A fitted model's guesses for possibly hypothetical materials (not calculations)

We ran ML-DFT (r2SCAN) on Ta2MoC2 (#129) and found that its predicted band gap is 0.00 eV.

We ran ML-DFT (r2SCAN) on a neutral V_Se center in ZnSe (#216) (Se-rich) and found that its ΔE_f is 3.92 eV.

When Al0.93P0.07 metallic glass (density 2.439 g/cm³) is calculated with ML-DFT (r2SCAN) (remark: a learned potential made the glass), the dielectric constant κ (static) is 16.4.

When TiNb7Ge8Br48 (Pca21) is calculated with ML-hybrid DFT (HSE06), the optical permittivity ε_opt is 4.63.

We ran ML-r²SCAN+rVV10 with HSE06 band edges on fcc Cu (100) on rhombohedral Ga2O3 (01-12) (remark: this method failed a lab check) and found that its E_c − E_F at the interface is 1.20 eV.

When a-Ge0.75Si0.16Al0.09O1.96 is calculated with ML-r²SCAN+rVV10 (remark: a learned potential made the glass), the elastic modulus is 49.1 GPa.

We ran ML-DFT (r2SCAN) on the YMgCrS4(211) surface (#74) (from the bulk band edges) and found that its VBM depth below vacuum is 5.99 eV.

We ran ML-r²SCAN+rVV10 on La6SnTe3As2SeS3 (#63) and found that its heat of formation is -1.91 eV atom⁻¹.

When the cubic Ge (100)/tetragonal Zr3GeO8 (001) interface is calculated with ML-r²SCAN+rVV10 with HSE06 band edges, the valence-band offset (Ge minus Zr3GeO8) is 4.45 eV.

We ran ML-r²SCAN+rVV10 on Cs3RbAl4Cd4Te12 (#156) (at 300 K) and found that its k_L (no isotope scattering) is 0.47 W/(m K).

When Tb3Cu4Zn4 (#71) is calculated with ML-DFT (r2SCAN), the bulk modulus B is 88 GPa.

We ran ML-DD-RSH-CAM on a Sn_Ga center in ordered Ga0.875Al0.125As (#216) (remark: further charges may be stable) and found that its (+/0) defect level above the top of the valence band is 1.63 eV.

We ran ML-r²SCAN+U on ZnMnSn2O6 (#146) and found that its predicted band gap is 1.12 eV.

We ran ML-DFT (r2SCAN) on the ZnAl3SnN5(101) surface (#20) and found that its VBM depth below vacuum is 5.47 eV.

When LaMg11Al (#139) is calculated with ML-DFT (r2SCAN), the intrinsic resistivity at 300 K is 18.9 uOhm cm.

When HgGeF6 (#148) is calculated with ML-r²SCAN and HSE06, the static dielectric constant ε_0 is 6.8.